Surrogate-model predictions

According to ML-estimated r2SCAN+rVV10, Cs(100) (Im-3m)/TaNi2(001) (I4/mmm) has a work of separation (WoS) of 1.1 J/m². According to ML-estimated r2SCAN+rVV10, BiOBr(001) (P4/nmm)/Ba2ZrS4(001) (I4/mmm) has a work of separation (WoS) of 0.3 J/m². At the ML-estimated r2SCAN+rVV10 level, SrS2(100) (I4/mcm)/CaZn2As2(10-11) (P-3m1) shows a work of separation (WoS) of 0.7 J/m². According to ML-estimated r2SCAN+rVV10, Zn(0001) (P6_3/mmc)/Ni2Si(101) (Pnma) has a work of separation (WoS) of 2.5 J/m². According to ML-estimated r2SCAN+rVV10, Fm-3m TmN(100) on Pnma SrCaSi(100) has a work of separation (WoS) of 0.9 J/m². According to ML-estimated r2SCAN+rVV10, Fddd Sc2Te3(001) on Pm-3m TlBr(110) has a work of separation (WoS) of 0.6 J/m². According to ML-estimated r2SCAN+rVV10, Cu2GeTe3(010) (Imm2)/ZnGa2O4(110) (Fd-3m) (remark: this method failed a lab check: work of separation) has a work of separation (WoS) of 0.9 J/m². At the ML-estimated r2SCAN+rVV10 level, Pm-3m YAg(110) on P-31c Ti3O(10-10) shows a work of separation (WoS) of 2.6 J/m². At the ML-estimated r2SCAN+rVV10 level, HoTe(100) (Fm-3m)/SrSe(100) (Fm-3m) (remark: this method failed a lab check: work of separation) shows a work of separation (WoS) of 0.9 J/m². At the ML-estimated r2SCAN+rVV10 level, Bi(0001) (R-3m)/PbTi3O7(001) (P2_1/m) (remark: this method failed a lab check: work of separation) shows a work of separation (WoS) of 0.4 J/m². At the ML-estimated r2SCAN+rVV10 level, ZrGe(001) (Pnma)/Dy2O2Te(102) (I4/mmm) (remark: this method failed a lab check: work of separation) shows a work of separation (WoS) of 1.4 J/m². At the ML-estimated r2SCAN+rVV10 level, Pt3Sn(111) bonded to rhenium trioxide-type ReO3(110) (remark: this method has passed no lab check, and failed one on pairs that react) shows an interfacial cleavage energy of 0.6 J/m².